Surrogate-model predictions

According to estimated r2SCAN+rVV10, Zn(0001) on top of B-terminated YB2(0001) (aluminium diboride type) (remark: this method has passed no lab check, and failed one on pairs that react) has a work of separation W_sep of 2.75 J m⁻².
At the estimated r2SCAN+rVV10 level, the hexagonal Cd(10-11)/2H-AgAlO2(10-10) interface (remark: this method failed a lab check: work of separation) shows a work of separation W_sep of 0.89 J m⁻².
At the estimated r2SCAN+rVV10 level, the tetragonal Pt3Ge(101)/cubic Pd3Sn(111) interface shows a work of separation W_sep of 3.22 J m⁻².
According to estimated r2SCAN+rVV10, the cubic YMg(111)/rhombohedral Al2O3(0001) interface (remark: this method failed a lab check: work of separation) has a work of separation W_sep of 2.29 J m⁻².
At the estimated r2SCAN+rVV10 level, the L10 NbIr(101)/hexagonal YCu5(0001) interface shows a work of separation W_sep of 4.04 J m⁻².
According to estimated r2SCAN+rVV10, the rock-salt TbTe(100)/tetragonal TiAlN2(001) [rock salt (100)] interface has a work of separation W_sep of 1.06 J m⁻².
At the estimated r2SCAN+rVV10 level, Pnma IrGe(101) on P63mc CdSe(10-10) (remark: this method failed a lab check: work of separation) shows a work of separation W_sep of 1.47 J m⁻².
At the estimated r2SCAN+rVV10 level, the TaN(10-11) [P-6m2]/trigonal MgBr2(0001) interface (remark: this method failed a lab check: work of separation) shows a work of separation W_sep of 0.45 J m⁻².
According to estimated r2SCAN+rVV10, the cubic ZrN(100)/cubic SrO(100) interface (remark: this method failed a lab check: work of separation) has a work of separation W_sep of 0.93 J m⁻².
According to estimated r2SCAN+rVV10, the cubic Yb(111)/B2 VTc(111) interface has a work of separation W_sep of 2.84 J m⁻².
According to estimated r2SCAN+rVV10, CuPd(110) on top of YTaO4(010) (M′-fergusonite type) (remark: this method failed a lab check: a work of adhesion's change between two substrates) has a work of separation W_sep of 0.96 J m⁻².
At the estimated r2SCAN+rVV10 level, the tetragonal NbTe4(100)/orthorhombic Nb5B6(010) interface shows a work of separation W_sep of 2.84 J m⁻².